Crystal & Space group & Case & Theory & Remark & Result \\
\hline
Ca(111) on ZrC(110) (rock salt structure) & - & - & ML-r²SCAN+rVV10 & this method failed a lab check & W_sep 2.79 J m⁻² \\
junction between BaSnO3 and Ba0.5Ca0.5SnO3, strained to PrScO3 (001) & - & - & an ML model of a dielectric-dependent hybrid + spin-orbit coupling & this method failed a lab check & ΔE_c (Ba0.5Ca0.5SnO3 relative to BaSnO3) 0.45 eV \\
amorphous SiO2/HfO2 with a mixed-oxide dipole layer (50% Ta, 50% Y) & - & - & ML-r²SCAN & a learned potential made the glass; this method failed a lab check; the HfO2 is largely crystalline & ΔVt -0.194 V \\
Bi5Pb3Te & P63/mcm, No. 193 & - & ML-r²SCAN & - & shear modulus G 11.0 GPa \\
amorphous As49Mg40Al11 oxynitride with 9% N & - & - & ML-r²SCAN & a learned potential made the glass & formation energy -2.32 eV atom⁻¹ \\
Tb2PdAg & Fm-3m, No. 225 & - & ML-r²SCAN & - & ΔH_f -0.60 eV atom⁻¹ \\
amorphous La41Fe30Al29 oxide & - & - & ML-r²SCAN with HSE06's shift & a learned potential made the glass; this method failed a lab check & estimated optical band gap (Tauc) 4.56 eV \\
BaRhAs & P4/nmm, No. 129 & - & ML-r²SCAN & - & electron-phonon resistivity at 300 K 51 μΩ cm \\
Au(111)/BiOF(001) contact & - & - & ML-r²SCAN+rVV10 with HSE06 band edges & this method failed a lab check & n-type SBH 1.53 eV \\
Rh3Ti8 & C2/m, No. 12 & migration of the Ti vacancy, path: the easiest & ML-r²SCAN on a learned potential's paths & - & migration energy 0.66 eV \\
LiAc2Th5Ge6 & Imm2 & - & ML-r²SCAN+rVV10 & - & shear modulus G 41.2 GPa \\
ordered BaAl0.125Ga0.875N & P312, No. 149 & - & ML-GGA-PBEsol & - & shear modulus G 23.4 GPa \\